According to ML-r2SCAN meta-GGA, Cr3CoIr4 (I4/mmm) has an imaginary dielectric function ε2 (interband only) at 0.5 eV of 100. According to ML-r2SCAN meta-GGA, Ni4Al3Si4 (R-3m) has an imaginary dielectric function ε2 (interband only) at 0.5 eV of 33.6. According to ML-r2SCAN meta-GGA, YRhSn (Pnma) has an imaginary dielectric function ε2 (interband only) at 0.5 eV of 51. According to ML-r2SCAN meta-GGA, Al7CoCu2Ni4 (P-4m2) has an imaginary dielectric function ε2 (interband only) at 0.5 eV of 55. At the ML-r2SCAN meta-GGA level, Sc6Co2Sb (Immm) shows an imaginary dielectric function ε2 (interband only) at 0.5 eV of 47. At the ML-r2SCAN meta-GGA level, BaMgNi2 (Pmmn) shows an imaginary dielectric function ε2 (interband only) at 0.5 eV of 44.6. At the ML-r2SCAN meta-GGA level, Pd13Tl9 (P-3m1) shows an imaginary dielectric function ε2 (interband only) at 0.5 eV of 92. According to ML-r2SCAN+rVV10, Y6ZnTe2 (Cmmm) has an imaginary dielectric function ε2 (interband only) at 0.5 eV of 46. According to ML-r2SCAN meta-GGA, TaAl2Pd9Au2 (P4/mmm) has an imaginary dielectric function ε2 (interband only) at 0.5 eV of 43.1. According to ML-r2SCAN meta-GGA, Y3Ru2Zn4 (Immm) has an imaginary dielectric function ε2 (interband only) at 0.5 eV of 69. According to ML-r2SCAN meta-GGA, Nb12AlSn3 (Pmmm) has an imaginary dielectric function ε2 (interband only) at 0.5 eV of 104. According to ML-r2SCAN meta-GGA, TiVPt2 (P4/mmm) has an imaginary dielectric function ε2 (interband only) at 0.5 eV of 45.4. At the ML-r2SCAN meta-GGA level, Hf3Zn2N (P4132) shows an imaginary dielectric function ε2 (interband only) at 0.5 eV of 57. At the ML-r2SCAN meta-GGA level, BaY3Mg4 (Pmmm) shows an imaginary dielectric function ε2 (interband only) at 0.5 eV of 54. According to ML-r2SCAN+rVV10, Y6FeTe2 (P-62m) has an imaginary dielectric function ε2 (interband only) at 0.5 eV of 47. At the ML-r2SCAN+rVV10 level, Hg3PF6 (P-31m) shows an imaginary dielectric function ε2 (interband only) at 0.5 eV of 0.85. According to ML-r2SCAN+rVV10, AlSnSe2 (R-3m) has an imaginary dielectric function ε2 (interband only) at 0.5 eV of 6.1. At the ML-r2SCAN meta-GGA level, ScMgPt2In2 (P-3m1) shows an imaginary dielectric function ε2 (interband only) at 0.5 eV of 58. According to ML-r2SCAN meta-GGA, Sr6Cd8Ni4Ge3As9 (Fdd2) has an imaginary dielectric function ε2 (interband only) at 0.5 eV of 16.6. According to ML-r2SCAN meta-GGA, Mg4TiV4CrSnBi (C2/m) has an imaginary dielectric function ε2 (interband only) at 0.5 eV of 31.1. According to ML-r2SCAN meta-GGA, CaScCu2Te2 (P-3m1) has an imaginary dielectric function ε2 (interband only) at 0.5 eV of 6.0. According to ML-r2SCAN meta-GGA, MgIr4 (I4/m) has an imaginary dielectric function ε2 (interband only) at 0.5 eV of 76. At the ML-r2SCAN meta-GGA level, LaAu3Ge (Cmcm) shows an imaginary dielectric function ε2 (interband only) at 0.5 eV of 71. At the ML-r2SCAN meta-GGA level, NNi4In8 (Pmc21) shows an imaginary dielectric function ε2 (interband only) at 0.5 eV of 72. At the ML-r2SCAN meta-GGA level, Au4AgGa (C2/c) shows an imaginary dielectric function ε2 (interband only) at 0.5 eV of 110. At the ML-r2SCAN meta-GGA level, Y2Pd5Au (Pbam) shows an imaginary dielectric function ε2 (interband only) at 0.5 eV of 2.63. According to ML-r2SCAN+rVV10, AgSn2Se (I4/mmm) has an imaginary dielectric function ε2 (interband only) at 0.5 eV of 41.3. According to ML-r2SCAN meta-GGA, Y2C9Co (P4/mmm) has an imaginary dielectric function ε2 (interband only) at 0.5 eV of 30.8. According to ML-r2SCAN meta-GGA, YCuAu2 (R-3m) has an imaginary dielectric function ε2 (interband only) at 0.5 eV of 72. At the ML-r2SCAN meta-GGA level, La3Cu2Zn7 (Cmmm) shows an imaginary dielectric function ε2 (interband only) at 0.5 eV of 104. At the ML-r2SCAN meta-GGA level, Ti4SnSi (P4/mcc) shows an imaginary dielectric function ε2 (interband only) at 0.5 eV of 51. At the ML-r2SCAN meta-GGA level, KNiRh (Pnma) shows an imaginary dielectric function ε2 (interband only) at 0.5 eV of 33.2.